Every entry in this file is a machine-learned estimate of what the listed functional would return, not a calculated or measured result. Some random noise has been added.

Estimated r²SCAN+rVV10 predicts the interfacial work of separation for the Rh(001)-on-orthorhombic perovskite-type LaScO3(100) interface carrying O at a coverage of 0.58 ML (remark: this method failed a lab check: a work of adhesion's change between two substrates) to be about 2.0 J/m^2.
The estimated DFT-r2SCAN interfacial segregation energy for an interface between Ni5Ga3 and Si(001) containing the Se_Si substitutional defect (remark: an idealized interface) is -1.4 eV.
For a Bi–Sc defect pair (Bi_Ge–Sc_Ge) in zincblende Si0.5Ge0.5 (ordered alloy phase), we find the estimated DFT-HSE06 binding energy (positive if they attract) (between neutral defects) to be 1.4 eV.
As for a single Ti interstitial at the plane of contact between NbGe2 and Si(001) (remark: an idealized interface), the interface segregation energy (lowest-energy interface site minus semiconductor bulk site) with estimated DFT-r2SCAN comes out at -2.0 eV.
Within estimated DFT-HSE06, the binding energy (positive if they attract) (between neutral defects) for a magnesium-for-germanium substitution adjacent to a tantalum interstitial in zinc-blende Si₀.₅Ge₀.₅ (ordered arrangement of the alloy atoms) comes to 2.1 eV.
For a system consisting of Pd2As on Si(001) with interstitial vanadium at the interface (remark: an idealized interface), the estimated DFT-r2SCAN segregation energy (dopant energy at the best interface site minus that inside the semiconductor) is -2.1 eV.
With exchange and correlation described by estimated DFT-HSE06, the binding energy (energy released on pairing) for neutral defects for a defect pair of the N interstitial and the Ag interstitial in anatase (titania) is 2.79 eV.
Property: energy of segregation (dopant at the optimal interface site minus dopant in the semiconductor); system: one Ru atom in an interstitial position placed at the Ni3Ge (Cu3Au type)-on-Si(111) interface (remark: an idealized interface); estimated DFT-r2SCAN value: about -1.6 eV.
Estimated interfacial segregation energy for Hf5Ge3 on SiGe(001) with substitutional As at the interface (remark: an idealized interface) (estimated DFT-r2SCAN): -1.01 eV.
Q: What is the estimated r²SCAN+rVV10 relaxed interfacial work of separation for the interface between Co(0001) and TiO2(100) (rutile type) containing a sheet density of 2.5e14 F atoms per cm² (remark: this method failed a lab check: a work of adhesion's change between two substrates)? A: about 1.2 J/m^2.
The estimated DFT-HSE06 prediction for the binding energy of the complex (neutral pair from neutral constituents, positive if bound) of a molybdenum interstitial adjacent to a native boron interstitial in zinc-blende BN is about 2.4 eV.
Checked the estimated DFT-r2SCAN dopant segregation energy (best interface site relative to the semiconductor interior, negative if the interface is preferred) for substitutional Zn at the boundary between Si(111) and a film of NiGe (MnP type) (remark: an idealized interface) and got -1.36 eV.
For Mg on Cd's site next to interstitial Sc in zinc-blende CdTe (F-43m), the binding energy for neutral defects (energy released on pairing) expected from estimated DFT-HSE06 is 0.6 eV.
The estimated DFT-HSE06 result for the complex binding energy (neutral pair from neutral constituents, energy released on pairing) of a substitutional zirconium impurity at the silicon site next to a platinum interstitial defect (Zr$_{Si}$–Pt$_{i}$) in zinc-blende GeSi (chemically ordered alloy) is 1.5 eV.
Estimated DFT-HSE06 capture energy (drop in energy on adding one neutral interstitial to the neutral cluster) for the complex formed when the Ni_i defect joins the SiV cluster in diamond-cubic germanium (Fd-3m): about 3.50 eV.
Our estimated DFT-HSE06 estimate of the Eb for neutral pair from neutral constituents (positive means attraction) for a substitutional Se atom adjacent to a substitutional Ga atom (Se_Ge–Ga_Ge) in diamond-cubic Ge is 0.93 eV.
